Estimated by a model fitted to DFT

zinc-blende InP, lanthanum substituting for indium paired with interstitial beryllium by surrogate HSE06 -> energy released by the reaction La_In(0) + Be_i(0) → La_In–Be_i(0) 0.21 eV
wurtzite AlN (P63mc), 1NN complex of a single W atom replacing Al with the Zn-on-Al substitution by surrogate HSE06 -> energy released by the reaction W_Al(+3) + Zn_Al(-1) → W_Al–Zn_Al(+2) 1.54 eV